Machine-learning estimates, not calculations

Crystal	Symmetry	Case	Functional	Complex binding energy, Cd_Hf(-2) + I_O(+1) → Cd_Hf–I_O(-1) [eV]
HfO2	Pca21	single Cd atom replacing Hf adjacent to the I-on-O substitution	estimated HSE06	1.22